ML estimates (not simulated directly):

| crystal | method | remark | valence-band edge of the film above that of the substrate [eV] |
|---|---|---|---|
| R-3m TlErS2(0001) on Fm-3m CaF2(110) | ML-r²SCAN+rVV10 with HSE06 band edges | 4f levels left out | 5.0 |